Task: estimate the ML-GW (G₀W₀@r2SCAN) result for BP3Se6N2 (P-1).
Answer: estimated VBM–CBM gap 2.84 eV

Q: What does ML-DFT-HSE06 give for Ag₄In₄(TeO₄)(SeO₄)₇ (Cm)?
A: The estimated VBM–CBM gap is 2.58 eV.

Q: What does ML-evGW0 give for YZnS2F (R3m)?
A: The estimated VBM–CBM gap is 4.39 eV.

Task: estimate the ML-DFT-HSE06 result for Sr2Ge3O8 (P-3).
Answer: estimated VBM–CBM gap 4.90 eV

Q: What does ML-DFT-HSE06 give for Na₃TlBr₂F₆ (C2/m)?
A: The estimated VBM–CBM gap is 2.69 eV.

Q: What does ML-DFT-HSE06 give for C₅H₁₆NO₅P (P1̄)?
A: The estimated VBM–CBM gap is 7.45 eV.

Q: What does ML-HSEsol give for BaAl₂O₄ (P2₁)?
A: The estimated VBM–CBM gap is 5.95 eV.

Task: estimate the ML-DFT-HSE06 result for Ba₂GdOsO₆ (Fm3̄m).
Answer: estimated VBM–CBM gap 1.86 eV